Within ML-r²SCAN, Al3Si3Ni4BMo (space group P-6) is found to have an ε2^inter(0.75 eV) of 24.3.
Sc4TaZn5 (space group P4/mmm) was studied in ML-r²SCAN, where its ε2^inter(0.75 eV) equals 17.0.